Machine-learning estimates, not calculations

At the ML-predicted r2SCAN+rVV10 level, a PtTe(0001) (R-3m)/Rb2PtCl6(110) (Fm-3m) junction (remark: this method failed a lab check: work of separation) shows a work of interfacial separation of 0.22 J m-2. At the ML-predicted r2SCAN+rVV10 level, I4mm BaSrTi2O6(110) [perovskite (100)] on I4/mmm SrO2(001) shows a work of interfacial separation of 0.63 J m-2. At the ML-predicted r2SCAN+rVV10 level, a TaB2(10-11) (P6/mmm)/LaTe(100) (Fm-3m) junction shows a work of interfacial separation of 1.47 J m-2. At the ML-predicted r2SCAN+rVV10 level, Fm-3m TiC(100) on I4/mcm Hf2Si(001) shows a work of interfacial separation of 3.54 J m-2. At the ML-predicted r2SCAN+rVV10 level, a TaC(100) (Fm-3m)/KAuO2(001) (Pmmm) junction (remark: this method failed a lab check: work of separation) shows a work of interfacial separation of 0.33 J m-2. According to ML-predicted r2SCAN+rVV10, a Cr3C(001) (Pnma)/NbGe2(10-10) (P6_222) junction has a work of interfacial separation of 5.03 J m-2. According to ML-predicted r2SCAN+rVV10, a ThN(100) (Fm-3m)/TiGe2(010) (Fddd) junction has a work of interfacial separation of 1.83 J m-2. According to ML-predicted r2SCAN+rVV10, Fm-3m LiCl(100) on Fm-3m Rb2Te(111) has a work of interfacial separation of 0.2 J m-2. According to ML-predicted r2SCAN+rVV10, the Ga(010)/Si-terminated W5Si3-structured W5Si3(110) interface (remark: this method has passed no lab check, and failed one on pairs that react) has a work of separation (WoS) of 2.02 J m-2. According to ML-predicted r2SCAN+rVV10, a W2C(010) (Pbcn)/Sr2ZnN2(110) (I4/mmm) junction (remark: this method failed a lab check: work of separation) has a work of interfacial separation of 3.24 J m-2. According to ML-predicted r2SCAN+rVV10, R-3m NiCl2(0001) on P63mc CdS(10-10) has a work of interfacial separation of 0.22 J m-2. According to ML-predicted r2SCAN+rVV10, a NbN(10-11) (P-6m2)/Cu2GeTe3(010) (Imm2) junction has a work of interfacial separation of 2.09 J m-2. At the ML-predicted r2SCAN+rVV10 level, F-43m InP(111)A on F-43m AlAs(111)A shows a work of interfacial separation of 1.63 J m-2. At the ML-predicted r2SCAN+rVV10 level, a Ho(10-11) (P6_3/mmc)/LaOF(101) (P4/nmm) junction (remark: this method failed a lab check: work of separation) shows a work of interfacial separation of 1.41 J m-2. At the ML-predicted r2SCAN+rVV10 level, a Pt2Si(100) (I4/mmm)/Tm(10-11) (P6_3/mmc) junction shows a work of interfacial separation of 4.26 J m-2. According to ML-predicted r2SCAN+rVV10, I4/mmm Pt2Si(112) on Fm-3m GeTe(111) (remark: this method failed a lab check: work of separation) has a work of interfacial separation of 1.31 J m-2. According to ML-predicted r2SCAN+rVV10, a LaRh(010) (Cmcm)/HoRh(110) (Pm-3m) junction has a work of interfacial separation of 1.84 J m-2. At the ML-predicted r2SCAN+rVV10 level, Fm-3m YSe(100) on R-3m NiCl2(0001) (remark: this method failed a lab check: work of separation) shows a work of interfacial separation of 0.39 J m-2. According to ML-predicted r2SCAN+rVV10, an YP(100) (Fm-3m)/NiAl(110) (Pm-3m) junction has a work of interfacial separation of 1.52 J m-2. According to ML-predicted r2SCAN+rVV10, a Hf3Si2(110) (P4/mbm)/Nb3Pt(110) (Pm-3n) junction has a work of interfacial separation of 5 J m-2. According to ML-predicted r2SCAN+rVV10, a TaS2(0001) (P6_3/mmc)/Nb3B2(100) (P4/mbm) junction has a work of interfacial separation of 2.26 J m-2. According to ML-predicted r2SCAN+rVV10, R-3m RbDyO2(10-11) on Pnma Sr2Sn(001) has a work of interfacial separation of 0.91 J m-2. At the ML-predicted r2SCAN+rVV10 level, a NiGe(001) (Pnma)/ThS2(001) (Pnma) junction (remark: this method failed a lab check: work of separation) shows a work of interfacial separation of 1.11 J m-2. At the ML-predicted r2SCAN+rVV10 level, a ScPt3(100) (Pm-3m)/LiI(100) (Fm-3m) junction (remark: this method failed a lab check: work of separation) shows a work of interfacial separation of 0.92 J m-2.